Surrogate-model predictions

Formula; System; Method; Stabilization energy of the pair in Zr_Al(-1) + Co_i(-1) → Zr_Al–Co_i(-2) [eV]
α-Al2O3; Zr on Al's site next to interstitial Co; surrogate HSE06; 1.3